Surrogate-model predictions

zinc(II) sulfide in F-43m, Nᵢ migration, zinc-blende, charge state -3 / estimated DFT-r2SCAN / migration barrier: 1.74 eV
monoclinic zirconium oxide in P2₁/c, silicon–iron defect pair (Si_Zr–Feᵢ) / ML-predicted DFT-HSE06 / binding energy of the complex for Fermi level at the conduction band minimum (positive means attraction): 0.79 eV
diamond (carbon), chlorine–tellurium defect pair (Cl_C–Te_C) / ML-DFT-HSE06 (remark: shallow levels aren't counted) / (+/0) level relative to the valence band maximum: 2.67 eV
α-Al2O3 in R-3c, Fe on Al's site next to Ta on Al's site / surrogate DFT-HSE06 (remark: shallow levels aren't counted) / (-/2-) level relative to the valence band maximum: 7.28 eV
hafnium dioxide in Pca2₁, Feᵢ migration, polar orthorhombic, charge state +1 / ML-predicted DFT-r2SCAN / migration barrier: 2.24 eV
zinc-blende gallium monophosphide, calcium–oxygen defect pair (Ca_Ga–O_P) / estimated DFT-HSE06 / binding energy of the complex for neutral defects (positive means attraction): 3.03 eV
4H-carborundum in P6₃mc, magnesium–silicon defect pair (Mg_Si–Si_C) / ML-predicted DFT-HSE06 / binding energy of the complex for (Mg_Si-Si_C)[-] from Mg_Si[-] + Si_C[0] (positive means attraction): 0.72 eV
zinc-blende SiGe in F-43m, sulfur–vacancy defect pair (S_Ge–v_Si), long-range-ordered alloy / ML-DFT-HSE06 / binding energy of the complex for (S_Ge-v_Si)[0] from S_Ge[+] + v_Si[-] (positive means attraction): 2.53 eV
zinc telluride in F-43m, antimony–tellurium defect pair (Sb_Zn–Te_Zn) / surrogate DFT-HSE06 / binding energy of the complex for (Sb_Zn-Te_Zn)[0] from Sb_Zn[0] + Te_Zn[0] (positive means attraction): 0.26 eV
cadmium(II) telluride in F-43m, Sᵢ migration, zinc-blende, charge state +2 / estimated DFT-r2SCAN / migration barrier: 0.65 eV
beta-Si3N4 in P63/m, Be on Si's site next to P on Si's site / ML-predicted DFT-HSE06 / binding energy of the complex for (Be_Si-P_Si)[+] from Be_Si[0] + P_Si[+] (positive means attraction): 0.4 eV
wurtzite ZnO in P63mc, Y on Zn's site next to interstitial H / ML-predicted DFT-HSE06 / binding energy of the complex for (Y_Zn-Hᵢ)[0] from Y_Zn[+] + Hᵢ[+] + 2 e⁻ (positive means attraction): -0.24 eV
hexagonal La2O3 in P-3m1, Ge on La's site next to interstitial vanadium (V, which isn't a vacancy) / ML-estimated DFT-HSE06 (remark: shallow levels aren't counted) / (6+/4+) level relative to the valence band maximum: 0.95 eV
β-gallia, copper–niobium defect pair (Cu_Ga–Nb_Ga) / surrogate DFT-HSE06 / binding energy of the complex for neutral defects (positive means attraction): 3.61 eV
cubic scandium(III) oxide in Ia-3, scandium–nickel defect pair (Sc_O–Niᵢ) / ML-predicted DFT-HSE06 (remark: shallow levels aren't counted) / (3+/+) level relative to the valence band maximum: 3.39 eV
yttrium(III) oxide in Ia-3, Coᵢ migration, bixbyite, charge state +3 / ML-estimated DFT-r2SCAN / migration barrier: 1.49 eV
wurtzite gallium mononitride, arsenic–arsenic defect pair (As_Ga–As_N) / surrogate DFT-HSE06 (remark: shallow levels aren't counted) / (2+/0) level relative to the valence band maximum: 2.35 eV